Surrogate-model predictions

## 3C-carborundum, (Cl_{i}–Zn_{Si}) defect complex
ML-hybrid DFT (HSE06) results
remark: shallow levels aren't counted
(0/+) donor level above the valence band: 0.19 eV

## aluminium nitride, (Be_{Al}–As_{N}) defect complex
ML-predicted hybrid DFT (HSE06) results
remark: shallow levels aren't counted
(+/2+) double donor level above the valence band: 0.98 eV